ML-r²SCAN gives AlLa3 in P63/mmc an imaginary part of the interband dielectric function at 1.25 eV of 41.5.

ML-r²SCAN predicts that Co2HfSi2 in I4/mmm has an imaginary part of the interband dielectric function at 1.25 eV of 22.1.

ML-r²SCAN gives Ti3NbGeBi8Sb3W4 in P-1 an imaginary part of the interband dielectric function at 1.25 eV of 30.1.

ML-r²SCAN gives AlGa2Mg7 in I4/mmm an imaginary part of the interband dielectric function at 1.25 eV of 31.5.

ML-r²SCAN predicts that Ni5In6Co in C2/m has an imaginary part of the interband dielectric function at 1.25 eV of 19.9.

ML-r²SCAN gives Y4PtS3 in Cmmm an imaginary part of the interband dielectric function at 1.25 eV of 12.0.

ML-r²SCAN gives ZnAuPd2Ti4 in R-3m an imaginary part of the interband dielectric function at 1.25 eV of 22.7.

ML-r²SCAN predicts that RuTa2Ti in Ama2 has an imaginary part of the interband dielectric function at 1.25 eV of 37.2.